Surrogate-model predictions

fcc Cu (111)/zircon-type HfSiO4 (101) interface / ML-r2SCAN+rVV10 (remark: this method failed a lab check: work of separation) / work of separation: 1.09 J/m²
R-3 Ba2BiSbO6(01-12) on I-4 ZnIn2Te4(100) / ML-r2SCAN+rVV10 / work of separation: 0.45 J/m²
hexagonal Pd2Si (10-10)/rhombohedral B (10-11) interface / ML-r2SCAN+rVV10 (remark: this method failed a lab check: work of separation) / work of separation: 3.07 J/m²
tetragonal Hf2Si (001)/tetragonal V5Si3 (100) interface / ML-r2SCAN+rVV10 / work of separation: 4.64 J/m²
pyrite-type PdAs2 (110)/SiO2 (100) [P4_12_12] interface / ML-r2SCAN+rVV10 (remark: this method failed a lab check: work of separation) / work of separation: 1.45 J/m²
α-Pt2Si (100)/β-FeSi2 (110) interface / ML-r2SCAN+rVV10 (remark: this method failed a lab check: work of separation) / work of separation: 3.1 J/m²
orthorhombic SrRuO3 (010)/tetragonal CuAu (001) interface / ML-r2SCAN+rVV10 / work of separation: 3.01 J/m²
Fm-3m ThN(100) on I41/amd Sn(101) / ML-r2SCAN+rVV10 / work of separation: 1.69 J/m²
cubic SrMg (111)/hexagonal InGaO3 (0001) interface / ML-r2SCAN+rVV10 (remark: this method failed a lab check: work of separation) / work of separation: 2.57 J/m²
cubic MgAg (110)/tetragonal W5Si3 (100) interface / ML-r2SCAN+rVV10 / work of separation: 2.09 J/m²
orthorhombic SrRuO3 (010)/cubic PrN (100) interface / ML-r2SCAN+rVV10 (remark: this method failed a lab check: work of separation) / work of separation: 2.83 J/m²
tetragonal Ti2N (111)/tetragonal HfSiS (001) interface / ML-r2SCAN+rVV10 / work of separation: 2.16 J/m²
hexagonal Nb3S4 (10-10)/cubic LaH2 (110) interface / ML-r2SCAN+rVV10 / work of separation: 1.56 J/m²
tetragonal Sn (101)/hexagonal ScB2 (11-20) interface / ML-r2SCAN+rVV10 / work of separation: 2.33 J/m²
B2 HoMg (100)/tetragonal Sr3Ti2O7 (001) interface / ML-r2SCAN+rVV10 (remark: this method failed a lab check: work of separation) / work of separation: 2.39 J/m²
c-BN (110)/cubic CdTe (110) interface / ML-r2SCAN+rVV10 / work of separation: 0.3 J/m²
cubic SrO (100)/tetragonal PtS (001) interface / ML-r2SCAN+rVV10 / work of separation: 0.52 J/m²
cubic TaN (100)/orthorhombic K2PtS2 (001) interface / ML-r2SCAN+rVV10 (remark: this method failed a lab check: work of separation) / work of separation: 0.53 J/m²
Ag (111) in contact with Sr-terminated SrZrO3 (010) / ML-r2SCAN+rVV10 (remark: this method failed a lab check: a work of adhesion's change between two substrates) / work of separation: 0.75 J/m²
F-43m BN(111)B on R-3m B(10-11) / ML-r2SCAN+rVV10 / work of separation: 3.63 J/m²
P-42m AgIn5Se8(001) on Pnma SrHfO3(101) / ML-r2SCAN+rVV10 / work of separation: 0.69 J/m²
I41/amd BaCu2O2(001) on I4/mcm SrS2(001) / ML-r2SCAN+rVV10 / work of separation: 1.28 J/m²
MAX-phase Ti2AlN (0001)/cubic ZrRh3 (100) interface / ML-r2SCAN+rVV10 / work of separation: 5.82 J/m²
antifluorite Mg2Si (111)/zinc-blende ZnTe (111)B interface / ML-r2SCAN+rVV10 / work of separation: 0.97 J/m²
P6/mmm ThNi2(10-10) on Cmc21 MoP2(021) / ML-r2SCAN+rVV10 / work of separation: 3.96 J/m²
Cmce Ga(111) on Pnma PtGe(001) / ML-r2SCAN+rVV10 / work of separation: 1.87 J/m²
tetragonal Sn (110)/cubic HfW2 (111) interface / ML-r2SCAN+rVV10 / work of separation: 3.51 J/m²
C15 YRh2 (111)/orthorhombic Fe3C (010) interface / ML-r2SCAN+rVV10 / work of separation: 3.51 J/m²
bcc Ta (110)/hexagonal Sm (0001) interface / ML-r2SCAN+rVV10 / work of separation: 3.11 J/m²
tetragonal TaMoN (001)/cubic LaSb (100) interface / ML-r2SCAN+rVV10 / work of separation: 1.16 J/m²
P63/mmc Ru(10-10) on I4/mmm TiGa3(112) / ML-r2SCAN+rVV10 / work of separation: 4.33 J/m²
R-3c InF3(10-14) on P63mc GaN(11-20) / ML-r2SCAN+rVV10 / work of separation: 2.03 J/m²